# Learned estimates of DFT results for materials that may not exist (not calculations)

ML-r2SCAN+rVV10 run on two-layer NbFe2S3 (remark: this method failed a lab check) finished: work of separation = 0.334 J/m²
ML-r2SCAN+rVV10 run on a-Ge52Si10Sb5Se33 (remark: a learned potential made the glass) finished: density = 4.72 g/cm³
ML-r2SCAN meta-GGA run on AuTl35AlLa21 (Cmmm, No. 65) finished: plasma frequency = 2.08 eV
ML-r2SCAN meta-GGA run on Ti (titanium) (P6_3/mmc, No. 194), niobium dissolved at low concentration finished: heat of solution from its element = 0.39 eV
ML-r2SCAN+rVV10 run on HoLiTe2 (R-3m, No. 166) finished: mean lattice thermal conductivity with one isotope of each element at 300 K by the Boltzmann equation in r2SCAN = 1.94 W/(m K)
ML-r2SCAN+rVV10 run on Mg2CdSe3 (Cc), (010) surface, from the bulk band edges finished: ionization potential = 6.47 eV
ML-RPBE run on Fe7PdHf3 (001) surface (Pnma, No. 62) finished: adsorption energy of N by RPBE = -1.87 eV
ML-r2SCAN+rVV10 run on FeB-type HfSi (111)/RuAl (110) interface (remark: this method failed a lab check) finished: work of separation = 3.79 J/m²
ML-r2SCANh run on YAgSe2 (Ibam, No. 72) finished: electronic permittivity = 7.29
an ML model of the study of adsorption in HSE06 (starting from r2SCAN+rVV10's structures) run on Ta19C20 (111) surface (P4/m, No. 83) finished: adsorption energy of CO by HSE06 = -1.35 eV
ML-r2SCAN with HSE06's shift run on amorphous Si80Zr12B8 oxynitride with 16% N (remark: a learned potential made the glass; this method failed a lab check) finished: estimated Tauc gap = 4.87 eV
ML-HSE06 hybrid DFT run on Li3P7 (trilithium heptaphosphide) (P2_12_12_1, No. 19), silicon incorporated on the phosphorus sublattice (remark: further charges may be stable) finished: transition level above valence band (0/-1) = 0.50 eV
ML-HSE06 hybrid DFT run on CuCaP (P6_3/mmc, No. 194), interstitial hydrogen atom (remark: further charges may be stable) finished: transition level above valence band (0/-1) = 0.00 eV
ML-HSE06 hybrid DFT run on Ir2In3Y13Se5 (P-3m1, No. 164) finished: estimated band gap = 0.00 eV
ML-r2SCAN+U+rVV10 run on WSe2O8 (P-1, No. 2) finished: estimated band gap = 2.90 eV
ML-r2SCAN+U run on YB3O6 (yttrium metaborate) (P-1, No. 2) finished: shear modulus = 47.9 GPa